* platinum containing dissolved cadmium at 700 kelvin: ML-r²SCAN free energy of segregation to grain boundaries -0.20 eV